Learned estimates of DFT results for possibly hypothetical materials (not simulated directly)

ML-DFT (r2SCAN) run on LaSeF (#187) finished: C33 = 150 GPa
ML-DFT (r2SCAN) run on La2MnIr2Ti3 (Amm2) finished: C33 = 138 GPa
ML-DFT (r2SCAN) run on Au7Ag (P-1) finished: C33 = 172 GPa
ML-DFT (r2SCAN) run on La2AgCu3Si4 (P-4m2) finished: C33 = 166 GPa
ML-r²SCAN+rVV10 and r²SCAN run on BiMgBa2Sb (#36) finished: C33 = 40 GPa
ML-DFT (r2SCAN) run on V2ZnSe4 (#44) finished: C33 = 117 GPa
ML-DFT (r2SCAN) run on Al4Ga3Sr2Ge (#115) finished: C33 = 118 GPa
ML-DFT (r2SCAN) run on IrCaCe (#189) finished: C33 = 95 GPa